Sr$_8$Zn$_{16}$Ga$_{12}$Si$_3$Ge in P$\bar{4}$m2
functional: ML-r²SCAN
interband ε2 (1.25 eV): 18.1

Mg3Sn2Ge2Au2 in R-3m
functional: ML-r²SCAN
interband ε2 (1.25 eV): 20.9

calcium platinum zinc silicide Ca$_3$Pt$_2$Zn$_2$Si$_4$ in P$\bar{3}$m1
functional: ML-r²SCAN
interband ε2 (1.25 eV): 16.2

P$_3$Ge$_5$ in P$\bar{6}$2m
functional: ML-r²SCAN
interband ε2 (1.25 eV): 11.4